Machine-learning estimates, not calculations

I4/mmm TiH2(101) on P42/mnm TiO2(101) by ML-predicted r2SCAN+rVV10 (remark: this method failed a lab check: work of separation) → work of separation 1.76 J/m²
Fm-3m Li2Te(111) on I41/a SrMoO4(001) by ML-predicted r2SCAN+rVV10 → work of separation 0.61 J/m²
HgI₂(001)/NaHoS₂(101̄4) interface by ML-predicted r2SCAN+rVV10 → work of separation 0.22 J/m²
LaZn(100)/SrHBr(001) interface by ML-predicted r2SCAN+rVV10 (remark: this method failed a lab check: work of separation) → work of separation 0.4 J/m²
Pnma Ca2SiO4(100) on I4/mmm Ba2ZrS4(001) by ML-predicted r2SCAN+rVV10 → work of separation 0.91 J/m²
V₃Ge(110)/GdNbO₄(110) interface by ML-predicted r2SCAN+rVV10 (remark: this method failed a lab check: work of separation) → work of separation 2.04 J/m²
TaAs(103)/ZnSe(110) interface by ML-predicted r2SCAN+rVV10 (remark: this method failed a lab check: work of separation) → work of separation 0.41 J/m²
CuAl₂(110)/LaGa₂(0001) interface by ML-predicted r2SCAN+rVV10 → work of separation 2.27 J/m²
F-43m InSb(110) on Immm Na2PtO2(010) by ML-predicted r2SCAN+rVV10 → work of separation 0.57 J/m²
NbRu(111)/SrHBr(001) interface by ML-predicted r2SCAN+rVV10 (remark: this method failed a lab check: work of separation) → work of separation 0.77 J/m²
K(111)/Al₂TiO₅(011) interface by ML-predicted r2SCAN+rVV10 (remark: this method failed a lab check: work of separation) → work of separation 0.83 J/m²
Nb₃S₄(101̄0)/Na(110) interface by ML-predicted r2SCAN+rVV10 → work of separation 1.19 J/m²
Pt(110)/K₂MgH₄(001) interface by ML-predicted r2SCAN+rVV10 (remark: this method failed a lab check: work of separation) → work of separation 2.01 J/m²
Si₃Ge(110) [diamond structure (100)]/KMgH₃(100) interface by ML-predicted r2SCAN+rVV10 → work of separation 1.28 J/m²
interface between Ti(0001) and B-terminated VB₂(0001) by ML-predicted r2SCAN+rVV10 (remark: this method has passed no lab check, and failed one on pairs that react) → work of separation 8.08 J/m²
FePt(101)/AuSn₄(010) interface by ML-predicted r2SCAN+rVV10 → work of separation 2.44 J/m²
In(110)/Ta₃Al₂C(100) interface by ML-predicted r2SCAN+rVV10 → work of separation 2.54 J/m²
Au(111)/ZrMo₂O₈(201̄) interface by ML-predicted r2SCAN+rVV10 (remark: this method failed a lab check: work of separation) → work of separation 0.48 J/m²
interface between Pb(001) and Ta₂C(011̄1) by ML-predicted r2SCAN+rVV10 (remark: this method has passed no lab check, and failed one on pairs that react) → work of separation 1.69 J/m²
Pmn21 Cu2CdSiS4(010) on Fm-3m Xe(111) by ML-predicted r2SCAN+rVV10 → work of separation 0.2 J/m²
Fm-3m Al(111) on Fm-3m BaO(100) by ML-predicted r2SCAN+rVV10 (remark: this method failed a lab check: work of separation) → work of separation 0.93 J/m²
As₂Te₃(001)/KLaTe₂(0001) interface by ML-predicted r2SCAN+rVV10 → work of separation 0.22 J/m²
PtSb(101̄0)/V₃Sb(110) interface by ML-predicted r2SCAN+rVV10 → work of separation 3.9 J/m²
R-3m Y2C(0001) on Fd-3m YRh2(100) by ML-predicted r2SCAN+rVV10 → work of separation 2.84 J/m²